crystal	space group	system	functional	result
RuSi	P213	at 300 K	ML-DFT (r2SCAN)	lattice contribution to the thermal diffusivity 6.2 mm²/s
SrLa2MnS5	I4/mcm	V_S^×, under sulfur-rich conditions	ML-DFT (r2SCAN)	unrelaxed defect formation energy 4.26 eV
Ni2SbGe	P-6m2	-	ML-DFT (r2SCAN)	imaginary dielectric function ε2(633 nm) 15.0
CrTaO3	R-3	-	ML-hybrid DFT (HSE06)	real part of the refractive index 2.86
FrFeF4	Pmma	-	ML-r²SCAN+U	energy separation to the next valence band of the same spin 0.012 eV
Ce2Tl2GePbS8	P-1	-	ML-r²SCAN+rVV10	valence band DOS mass 19.7 m₀
Ti3Zn2Cr3Cu	P6/mmm	-	ML-DFT (LDA)	density of states at the Fermi level 0.81 per eV per atom
BaPt3Bi2	P6/mmm	-	ML-DFT (r2SCAN)	reflectance at 650 nm 56.7 %